Machine-learning estimates for possibly hypothetical materials (not first-principles results).

When the (010) surface of Cd3Zn4SiTe9 [#63] is calculated with an ML model of the study of adsorption in HSE06 (starting from r2SCAN+rVV10's structures), the S adsorption energy (HSE06) is 0.5 eV.
We ran ML-RPBE on the (001) surface of Ga6Cr2Hf3 [#59] and found that its OH adsorption energy (RPBE) is -1.3 eV.
When non-crystalline scandium zirconium niobium oxide (Sc0.63Zr0.24Nb0.13O1.75) is calculated with ML-r2SCAN with HSE06's shift (remark: a learned potential made the glass; this method failed a lab check), the predicted Tauc gap is 4.6 eV.
We ran ML-DFT-r2SCAN on ZnRh5Mo4 [#10] and found that its intraband plasma frequency is 5.6 eV.